Rough figures, taken from calculations and perturbed at random.

Approximate r²SCAN puts the metastable (+/0) thermodynamic transition level above the valence band edge for a defect pair of N-site C and a Si-on-N antisite defect in beta-silicon nitride (P6_3/m, No. 176) at 0.42 eV.
System: Ga substituting for Ge in plane 2 (site 3, 2 Ge and 2 Si neighbors) at the a-Ti0.33(Si,Ge)0.67/Si0.5Ge0.5 interface, sample 2; functional: approximate HSE06 + SOC; segregation energy relative to the bulk: about -0.28 eV.
Based on approximate r2SCAN+rVV10 with HSE06 band edges, the band offset CBM(SrCl2) − CBM(LuTaO4) for strontium chloride (111) on a lutetium tantalate (010) substrate is estimated at about 0.7 eV.
Next is Ca on Ga's site next to N on O's site in β-Ga2O3 (C2/m), where approximate HSE puts the Eb (energy released on pairing) for neutral pair from neutral constituents at 1.2 eV.
